Estimates for ideal, clean interfaces

ML-estimated r2SCAN+rVV10 run on Fm-3m ScB12(110)/Ia-3 Tm2O3(110) interface (remark: this method failed a lab check: work of separation) finished: work of separation = 2.92 J m⁻²
ML-estimated r2SCAN+rVV10 run on Fd-3m PrPt2(100)/P4/mmm TiAl(001) interface finished: work of separation = 4.28 J m⁻²
ML-estimated r2SCAN+rVV10 run on P63/mcm Ti5Si3(10-10) on Pm-3m HfRu(110) finished: work of separation = 4.02 J m⁻²
ML-estimated r2SCAN+rVV10 run on P4/nmm Ta2Se(001)/Pnma MoO3(100) interface (remark: this method failed a lab check: work of separation) finished: work of separation = 0.41 J m⁻²